## triclinic YTl3O6 [P-1]
ML-DFT-r2SCAN results
αV/3 at room temperature: 8 ×10⁻⁶ K⁻¹

## triclinic Sn2P4RuPt2 [P1]
ML-r²SCAN, quasi-harmonic to first order results
r²SCAN orientation-averaged coefficient of linear thermal expansion at room temperature: 7 ×10⁻⁶ K⁻¹

## orthorhombic FeSi3B8 [Cmce]
ML-r²SCAN, quasi-harmonic to first order results
r²SCAN orientation-averaged coefficient of linear thermal expansion at room temperature: 5 ×10⁻⁶ K⁻¹

## monoclinic Cs3KRe2N6 [C2/m]
ML-r²SCAN, quasi-harmonic to first order results
r²SCAN orientation-averaged coefficient of linear thermal expansion at room temperature: 19 ×10⁻⁶ K⁻¹